Machine-learning estimates, not calculations

[surrogate r²SCAN+rVV10] P63/mcm Hf5Al3N(10-11) on P4mm BaTiO3(210) (remark: this method failed a lab check: work of separation): work of separation = 2.6 J/m²
[surrogate r²SCAN+rVV10] cubic ScSe(100) with a tetragonal Hf3Ge2(110) overlayer: work of separation = 1.7 J/m²
[surrogate r²SCAN+rVV10] cubic YN(100) with a tetragonal Zr3GeO8(001) overlayer: work of separation = 1.6 J/m²
[surrogate r²SCAN+rVV10] tetragonal ZrO2(001) with a hexagonal NiAs(10-10) overlayer (remark: this method failed a lab check: work of separation): work of separation = 0.4 J/m²
[surrogate r²SCAN+rVV10] P63/mmc SrIn2P2(0001) on R-3m CuGaO2(01-12): work of separation = 1 J/m²
[surrogate r²SCAN+rVV10] delafossite CuCrO2(1-102) with a rhombohedral GeTe(11-20) overlayer: work of separation = 0.8 J/m²
[surrogate r²SCAN+rVV10] body-centered tetragonal In(101) with an orthorhombic ScGe(111) overlayer: work of separation = 1.2 J/m²
[surrogate r²SCAN+rVV10] TiSi2(010) [Cmcm] with a L21 Co2FeAl(111) overlayer: work of separation = 4.7 J/m²